film of tetragonal InGaAs$_{2}$ (100) [zincblende (110)] on cubic carbon (111) / ML-r2SCAN+rVV10 with HSE06 band edges / valence offset (film less substrate): 0.48 eV
film of hexagonal BaAgP (0001) on tin selenide (100) [Pnma], fit 2 / ML-r2SCAN+rVV10 with HSE06 band edges / valence offset (film less substrate): 1.25 eV